Estimated by a model fitted to DFT

We ran ML-estimated HSE on As on Ga's site next to As on N's site in wurtzite GaN (P63mc) and found that its E_bind (neutral defects, positive means attraction) is 0.79 eV. When a Sc–Ca defect pair (ScMg–CaMg) in Mg1 O1 (Fm-3m) is calculated with ML-predicted HSE, the E_bind (Ca(Mg)^0 + Sc(Mg)^0 + e⁻ -> (Ca(Mg)-Sc(Mg))^-, positive means attraction) is 0.13 eV. When a Cl–In defect pair (Cl(i)–In(Al)) in wurtzite AlN (P6_3mc) is calculated with ML-HSE, the E_bind (In(Al)^0 + Cl(i)^0 -> (In(Al)-Cl(i))^0, positive means attraction) is 0.16 eV. When a Cu–F defect pair (Cu(i)–F(O)) in monoclinic HfO2 (P2_1/c) is calculated with estimated HSE, the E_bind (Fermi level at the host's own trapped hole's level, positive means attraction) is -0.9 eV. We ran ML-predicted HSE on a P–Ge defect pair (PO–GeTi) in anatase (TiO2) and found that its E_bind (neutral defects, positive means attraction) is 0.49 eV. We ran ML-predicted HSE on a Zn–C defect pair (ZnC–CSi) in 4H-SiC and found that its E_bind (C(Si)^0 + Zn(C)^- -> (C(Si)-Zn(C))^-, positive means attraction) is 1.93 eV. We ran estimated HSE on Li on In's site next to W on In's site in InGaZnO4 (P2/m) (an ordered alloy) and found that its E_bind (Li(In)^2- + W(In)^3+ -> (Li(In)-W(In))^+, positive means attraction) is 2.39 eV. When an Y–In defect pair (YZr–InZr) in monoclinic ZrO2 is calculated with surrogate HSE, the E_bind (In(Zr)^- + Y(Zr)^- -> (In(Zr)-Y(Zr))^2-, positive means attraction) is -0.12 eV. When Li on Al's site next to a vacancy of Al in θ-Al2O3 (C2/m) is calculated with ML-predicted HSE, the E_bind (Li(Al)^2- + V(Al)^- -> (Li(Al)-V(Al))^3-, positive means attraction) is -0.39 eV. We ran estimated HSE on a N–Cl defect pair (N(i)–Cl(O)) in wurtzite ZnO (P6_3mc) and found that its E_bind (neutral defects, positive means attraction) is 1.32 eV. We ran surrogate HSE on I on O's site next to Zn on In's site in bixbyite In2O3 (Ia-3) and found that its E_bind (I(O)^3+ + Zn(In)^+ -> (I(O)-Zn(In))^4+, positive means attraction) is 1.73 eV. We ran surrogate HSE on a vacancy–C defect pair (VSi–CO) in low quartz (SiO2) and found that its E_bind (C(O)^+ + V(Si)^0 -> (C(O)-V(Si))^+, positive means attraction) is 8.92 eV. When a F–Ge defect pair (F(i)–Ge(Mo)) in molybdenite (MoS2) (P6_3/mmc) is calculated with ML-HSE, the E_bind (Ge(Mo)^- + F(i)^- -> (Ge(Mo)-F(i))^2-, positive means attraction) is -0.27 eV. We ran ML-predicted HSE on Pd on Si's site next to Pd on Si's site in diamond cubic Si (Fd-3m) and found that its E_bind (Pd(Si)^+ + Pd(Si)^+ -> (Pd(Si)-Pd(Si))^2+, positive means attraction) is 0.89 eV. When a Re–Fe defect pair (ReGa–FeGa) in beta-Ga2O3 is calculated with ML-HSE, the E_bind (neutral defects, positive means attraction) is 0.37 eV. When a P–Cd defect pair (PO–CdGe) in argutite (GeO2) is calculated with ML-estimated HSE, the E_bind (Cd(Ge)^2- + P(O)^0 -> (Cd(Ge)-P(O))^2-, positive means attraction) is 0.19 eV. When a Mn–Ge defect pair (Mn(i)–Ge(Sn)) in rutile SnO2 (P4_2/mnm) is calculated with surrogate HSE, the E_bind (Ge(Sn)^0 + Mn(i)^3+ -> (Ge(Sn)-Mn(i))^3+, positive means attraction) is 0.56 eV.